# Values estimated by a neural network

Calculations on a film of Mo$_{3}$B$_{2}$(100) [P4/mbm] on Cu$_{2}$CdSnTe$_{4}$(001) [I$\bar{4}$2m] with ML-r²SCAN+rVV10 with HSE06 band edges (remark: this method failed a lab check) yield a Schottky barrier Φ$_{n}$ of 0.34 eV. With ML-r²SCAN+rVV10 with HSE06 band edges, we obtain for Pm-3n Nb3Ge(110) on R-3m RbDyO2(10-11) (remark: this method failed a lab check; 4f levels left out) a Schottky barrier Φ$_{n}$ of 0.62 eV. Calculations on I41/amd Mo2N(001) on Cc Cu2SnS3(010) with ML-r²SCAN+rVV10 with HSE06 band edges (remark: this method failed a lab check) yield a Schottky barrier Φ$_{n}$ of 0.01 eV. Calculations on a film of Bi$_{2}$Ir$_{2}$O$_{7}$(100) [Fd$\bar{3}$m] on LaAlO$_{3}$(11$\bar{2}$0) [R$\bar{3}$c] with ML-r²SCAN+rVV10 with HSE06 band edges (remark: this method failed a lab check) yield a Schottky barrier Φ$_{n}$ of 2.64 eV. Calculations on a film of IrO$_{2}$(100) [P4$_{2}$/mnm] on NaN$_{3}$(01$\bar{1}$2) [R$\bar{3}$m] with ML-r²SCAN+rVV10 with HSE06 band edges (remark: this method failed a lab check) yield a Schottky barrier Φ$_{n}$ of 3.05 eV. With ML-r²SCAN+rVV10 with HSE06 band edges, we obtain for P-3m1 SiTe2(10-10) on I-43d Bi4Si3O12(110) (remark: this method failed a lab check) a Schottky barrier Φ$_{n}$ of 2.16 eV. With ML-r²SCAN+rVV10 with HSE06 band edges, we obtain for a film of Pm(0001) [P6$_{3}$/mmc] on Sr$_{3}$GaN$_{3}$(0001) [P6$_{3}$/m] (remark: this method failed a lab check; 4f levels left out) a Schottky barrier Φ$_{n}$ of -0.49 eV. With ML-r²SCAN+rVV10 with HSE06 band edges, we obtain for a film of WN(0001) [P$\bar{6}$m2] on Ta$_{2}$O$_{5}$(100) [C2/c] (remark: this method failed a lab check) a Schottky barrier Φ$_{n}$ of 0.89 eV. With ML-r²SCAN+rVV10 with HSE06 band edges, we obtain for a film of Ti$_{3}$AlC$_{2}$(0001) [P6$_{3}$/mmc] on Cd$_{2}$GeAs$_{4}$(001) [Pnma], fit 3 (remark: this method failed a lab check) a Schottky barrier Φ$_{n}$ of 0.63 eV. Calculations on a film of Au(100) [Fm$\bar{3}$m] on AuBr(001) [P4$_{2}$/ncm] with ML-r²SCAN+rVV10 with HSE06 band edges (remark: this method failed a lab check) yield a Schottky barrier Φ$_{n}$ of 1.29 eV. With ML-r²SCAN+rVV10 with HSE06 band edges, we obtain for P63/mmc Zr2InN(0001) on Fd-3m ZnCr2O4(100) (remark: this method failed a lab check) a Schottky barrier Φ$_{n}$ of 1.92 eV. Calculations on a film of MgCu$_{2}$(100) [Fd$\bar{3}$m] on C(110) [Fd$\bar{3}$m] with ML-r²SCAN+rVV10 with HSE06 band edges (remark: this method failed a lab check) yield a Schottky barrier Φ$_{n}$ of 4.18 eV. With ML-r²SCAN+rVV10 with HSE06 band edges, we obtain for a film of Nb$_{2}$AlC(0001) [P6$_{3}$/mmc] on ScAl$_{3}$N$_{4}$(010) [Cm] [wurtzite (11-20)] (remark: this method failed a lab check) a Schottky barrier Φ$_{n}$ of 1.88 eV. With ML-r²SCAN+rVV10 with HSE06 band edges, we obtain for a film of Ag(100) [Fm$\bar{3}$m] on Cs$_{2}$S$_{3}$(110) [Cmc2$_{1}$] (remark: this method failed a lab check) a Schottky barrier Φ$_{n}$ of 1.27 eV. With ML-r²SCAN+rVV10 with HSE06 band edges, we obtain for a film of TiN(100) [Fm$\bar{3}$m] on BiF$_{3}$(010) [Pnma] (remark: this method failed a lab check) a Schottky barrier Φ$_{n}$ of 0.85 eV. With ML-r²SCAN+rVV10 with HSE06 band edges, we obtain for a film of TiAl(101) [P4/mmm] on CaAl$_{4}$O$_{7}$(110) [C2/c] (remark: this method failed a lab check) a Schottky barrier Φ$_{n}$ of 1.52 eV.